Estimated by a model fitted to DFT

Formula  Symmetry  Case  Functional  Remark  Result
alpha-alumina  -  W–Cu complex ($\mathrm{W_{Al}}$–$\mathrm{Cu_{Al}}$)  estimated HSE06  -  binding energy (positive if they attract) (Fermi level at the conduction band's bottom) -1.19 eV
2H-molybdenum disulfide  No. 194  Sr–Se complex ($\mathrm{Sr_{Mo}}$–$\mathrm{Se_{S}}$)  surrogate HSE06  -  binding energy (positive if they attract) (Se_S(0) + Sr_Mo(0) → Se_S–Sr_Mo(0)) 0.19 eV
wurtzite aluminum nitride  -  interstitial Ag diffusion, neutral  estimated r²SCAN  -  migration barrier 0.6 eV
α-gallium nitride  -  Cu–Hf complex ($\mathrm{Cu_{i}}$–$\mathrm{Hf_{Ga}}$)  surrogate HSE06  -  binding energy (positive if they attract) (between neutral defects) 1.18 eV
zinc-blende GaAs  -  complex formed by bromine incorporated on the arsenic sublattice and lutetium incorporated on the gallium sublattice  estimated HSE06  shallow levels aren't counted  transition level above valence band (+2/0) 0.99 eV
monoclinic hafnium oxide  No. 14  N–Li complex ($\mathrm{N_{i}}$–$\mathrm{Li_{i}}$)  ML-HSE06  -  binding energy (positive if they attract) (between neutral defects) 3.49 eV
bixbyite indium oxide  No. 206  Li–Mo complex ($\mathrm{Li_{i}}$–$\mathrm{Mo_{In}}$)  surrogate HSE06  shallow levels aren't counted  transition level above valence band (+4/+3) 1.29 eV
monoclinic gallium oxide  -  Sc–B complex ($\mathrm{Sc_{Ga}}$–$\mathrm{B_{Ga}}$)  estimated HSE06  -  binding energy (positive if they attract) (B_Ga(+1) + Sc_Ga(0) → B_Ga–Sc_Ga(+1)) 0.25 eV
diamond cubic silicon  -  Be–Pt complex ($\mathrm{Be_{i}}$–$\mathrm{Pt_{Si}}$)  estimated HSE06  shallow levels aren't counted  transition level above valence band (+1/0) 0.43 eV
cubic zinc selenide  -  O–Ag complex ($\mathrm{O_{i}}$–$\mathrm{Ag_{Zn}}$)  surrogate HSE06  shallow levels aren't counted  transition level below conduction band (0/-1) 1.81 eV
β-silicon nitride  -  Sr–Sn complex ($\mathrm{Sr_{Si}}$–$\mathrm{Sn_{Si}}$)  surrogate HSE06  -  binding energy (positive if they attract) (Sn_Si(0) + Sr_Si(-2) → Sn_Si–Sr_Si(-2)) -0.02 eV
C54 titanium disilicide  -  vacancy-mediated Au diffusion on the Ti sublattice  ML-estimated r²SCAN  -  migration barrier 4.7 eV
c-boron nitride  -  Co–vacancy complex ($\mathrm{Co_{i}}$–$\mathrm{Vac_{N}}$)  surrogate HSE06  -  binding energy (positive if they attract) (v_N(+1) + Co_i(+1) → v_N–Co_i(+2)) 0.98 eV
rutile (titanium dioxide)  -  Na–Si complex ($\mathrm{Na_{i}}$–$\mathrm{Si_{Ti}}$)  ML-HSE06  -  binding energy (positive if they attract) (between neutral defects) 0.14 eV
diamond-cubic Ge  Fd-3m  Zn on Ge's site next to a vacancy of Ge  ML-HSE06  shallow levels aren't counted  transition level above valence band (-1/-2) 0.29 eV
zinc-blende gallium phosphide  -  In–Cu complex ($\mathrm{In_{Ga}}$–$\mathrm{Cu_{Ga}}$)  ML-HSE06  -  binding energy (positive if they attract) (Fermi level at the valence band's top) 0.07 eV